Rough figures, taken from calculations and perturbed at random

1. diamond-cubic germanium (Fd-3m, #227), complex of a single vacancy and a substitutional boron impurity: approximate HSE06 hybrid DFT (0/-) thermodynamic transition level above the valence band edge 0.01 eV
2. c-elemental silicon, complex of a single vacancy and a substitutional arsenic impurity: approximate HSE06 hybrid DFT (+/0) thermodynamic transition level above the valence band edge 0.38 eV
3. corundum (aluminum(III) oxide), complex of the aluminum vacancy and aluminum-site yttrium: approximate HSE06 hybrid DFT (remark: Y_Al–v_Al(+1) can rearrange into a lower defect; the host may rearrange around Y_Al–v_Al(+1); Y_Al–v_Al can rearrange into a lower defect) (+/0) thermodynamic transition level above the valence band edge 0.44 eV
4. wurtzite aluminium nitride, complex of aluminum-site titanium and aluminum-site scandium: approximate HSE06 hybrid DFT (+/0) thermodynamic transition level above the valence band edge 3.68 eV
5. 4H-carborundum (P63mc, #186), complex of the silicon vacancy and carbon-site sulfur: approximate HSE06 hybrid DFT (remark: S_C–v_Si can rearrange into a lower defect) (-/2-) thermodynamic transition level above the valence band edge 2.16 eV
6. hafnium(IV) oxide (Pca21, #29), complex of hafnium-site zirconium and oxygen-site carbon: approximate HSE06 hybrid DFT (3+/+) thermodynamic transition level above the valence band edge 2.97 eV
7. zinc-blende gallium monoarsenide, complex of gallium-site zinc and antisite gallium on the arsenic sublattice: approximate HSE06 hybrid DFT (-/2-) thermodynamic transition level above the valence band edge 1.13 eV
8. cubic yttrium sesquioxide (Ia-3, #206), complex of yttrium-site hafnium and yttrium-site hafnium: approximate HSE06 hybrid DFT (remark: at or just beyond a band edge in HSE06) (-/2-) thermodynamic transition level above the valence band edge 5.5 eV
9. diamond (carbon), complex of an interstitial hydrogen atom and a substitutional phosphorus impurity: approximate HSE06 hybrid DFT (+/0) thermodynamic transition level above the valence band edge 1.69 eV
10. 2H-tungsten(IV) sulfide (P63/mmc, #194), complex of tungsten-site rhenium and sulfur-site carbon: approximate HSE06 hybrid DFT (remark: at or just beyond a band edge in HSE06) (+/0) thermodynamic transition level above the valence band edge -0.09 eV
11. zinc-blende CdTe (F-43m), Na on Cd's site next to Na on Cd's site: approximate HSE06 hybrid DFT (remark: a lower state of Na_Cd–Na_Cd(0) may be missing) (0/2-) thermodynamic transition level above the valence band edge 1.07 eV
12. alpha-quartz silicon(IV) oxide (P3221, #154), complex of silicon-site germanium and silicon-site arsenic: approximate HSE06 hybrid DFT (+/-) thermodynamic transition level above the valence band edge 4.97 eV
13. bixbyite diindium trioxide, complex of the oxygen vacancy and oxygen-site fluorine: approximate HSE06 hybrid DFT (2+/+) thermodynamic transition level above the valence band edge 2.68 eV
14. monoclinic zirconium(IV) oxide, complex of the oxygen vacancy and zirconium-site calcium: approximate HSE06 hybrid DFT (remark: the host may rearrange around Ca_Zr–v_O(+2); a lower state of Ca_Zr–v_O(+2) may be missing) (2+/0) thermodynamic transition level above the valence band edge 1.3 eV
15. indium gallium zinc oxide (P2/m, #10), complex of indium-site tungsten and oxygen-site fluorine, ordered mixed crystal: approximate HSE06 hybrid DFT (remark: at or just beyond a band edge in HSE06) (2+/+) thermodynamic transition level above the valence band edge 3.25 eV
16. zinc-blende boron nitride, complex of the boron vacancy and boron-site magnesium: approximate HSE06 hybrid DFT (remark: Mg_B–v_B can rearrange into a lower defect) (2-/3-) thermodynamic transition level above the valence band edge 2.91 eV
17. beta-gallium sesquioxide (C2/m, #12), complex of gallium-site zirconium and gallium-site tin: approximate HSE06 hybrid DFT (remark: at or just beyond a band edge in HSE06) (2+/0) thermodynamic transition level above the valence band edge 4.18 eV
18. alpha-gallium mononitride, complex of a nitrogen self-interstitial and gallium-site aluminum: approximate HSE06 hybrid DFT (2+/+) thermodynamic transition level above the valence band edge 0.27 eV
19. zinc-blende ZnSe (F-43m, #216), complex of selenium-site nitrogen and zinc-site lithium: approximate HSE06 hybrid DFT (-/2-) thermodynamic transition level above the valence band edge 1.46 eV
20. rutile SnO2 (P42/mnm), Ta on Sn's site next to a vacancy of Sn: approximate HSE06 hybrid DFT (remark: Ta_Sn–v_Sn can rearrange into a lower defect) (2-/3-) thermodynamic transition level above the valence band edge 2.37 eV
21. rutile germanium(IV) oxide, complex of an interstitial hydrogen atom and the oxygen vacancy: approximate HSE06 hybrid DFT (remark: the atom fills the vacancy; at or just beyond a band edge in HSE06) (+/-) thermodynamic transition level above the valence band edge 4.12 eV
22. β-trisilicon tetranitride, complex of an interstitial oxygen atom and silicon-site hafnium: approximate HSE06 hybrid DFT (0/2-) thermodynamic transition level above the valence band edge 2.71 eV